crystal; space group; system; functional; remark; result
orthorhombic YGaS3; Pnma, orthorhombic; (121) facet; ML-r²SCAN; -; ionization potential 6.23 eV
cubic MgPo; F-43m, cubic; temperature: 300; ML-r²SCAN+rVV10; -; mean lattice thermal conductivity with one isotope of each element at 300 K by the Boltzmann equation in r2SCAN 8.4 W/(m K)
cubic FeSr2; Pa-3, cubic; V_Fe^0 center, μ_Fe at the Fe-rich limit; ML-r²SCAN; -; formation energy 0.24 eV
glassy Ta2O5–Nb2O5–SiO2 (67.9 mol% Ta2O5, 20.8 mol% Nb2O5, 11.3 mol% SiO2); -; -; ML-r²SCAN+rVV10; a learned potential made the glass; Young's modulus 83 GPa